Surrogate-model predictions

Ba2Nb5O9(001) [P4/mmm]/W(100) [Im-3m]
functional: ML-r²SCAN+rVV10
work of separation per unit area: 2.74 J m-2

P42/mmc PtS(101) on R-3m SrZrN2(10-14)
functional: ML-r²SCAN+rVV10
work of separation per unit area: 1.4 J m-2